Properties predicted by machine learning for known or invented materials (not first-principles results)

| formula | symmetry | case | method | remark | result |
|---|---|---|---|---|---|
| russellite WBi2O6 | - | Pt atom occupying a W lattice site (PtW), in the growth environment that most promotes this defect | ML-r2SCAN with HSE06 band edges | further charges may be stable | formation energy ΔEf with the Fermi level at the center of the bandgap 1.55 eV |
| W4Nb2TaPaO8 (10-2) | Pm | - | ML-r2SCAN+rVV10 | - | electron work function 3.95 eV |